Surrogate-model predictions for known or invented materials (not first-principles results).

Calculations on an Al4C3(0001) [R-3m]/Ag2BaGeS4(110) [I-42m] junction with ML-r2SCAN+rVV10 (remark: this method failed a lab check) yield an interfacial work of separation of 0.63 J/m².
Calculations on the (110) surface of tetragonal Al8 Dy1 Re4 in I4/mmm, tetragonal with an ML model of the study of adsorption in HSE06 (starting from r2SCAN's structures) yield a hybrid-DFT (HSE06) adsorption energy for *Cl of -1.85 eV.
Calculations on monoclinic Se4 V2 Zr1 in C2/m, monoclinic with ML-r²SCAN yield a predicted band gap of 0.12 eV.
With ML-r2SCAN+rVV10 with HSE06 band edges, we obtain for KBr(110) (rock salt type) with a Cd(0001) overlayer an electron injection barrier of 2.27 eV.